Surrogate-model predictions

- Si, defect pair of a Cl interstitial defect and a Fe interstitial defect: ML-estimated HSE (remark: shallow levels aren't counted) E(+1/0) - E_VBM 0.98 eV
- 3C-SiC, defect pair of a Sb-for-C substitution and a Sb-for-C substitution: estimated HSE binding energy (isolated defects minus complex) for (Sb_C-Sb_C)[+2] from Sb_C[+1] + Sb_C[+1] -0.81 eV
- monoclinic HfO2 (P2_1/c, no. 14), defect pair of a Cu interstitial defect and a Cu interstitial defect: ML-HSE (remark: shallow levels aren't counted) E(+3/+2) - E_VBM 2.18 eV
- GaN, defect pair of a C-for-Ga substitution and a Sr-for-Ga substitution: ML-estimated HSE (remark: shallow levels aren't counted) E(+2/+1) - E_VBM 0.06 eV
- alpha-Al2O3 (R-3c, no. 167), defect pair of a Ge-for-Al substitution and a Mn interstitial defect: ML-predicted HSE binding energy (isolated defects minus complex) for (Ge_Al-Mn_i)[-3] from Ge_Al[-2] + Mn_i[-1] 1.03 eV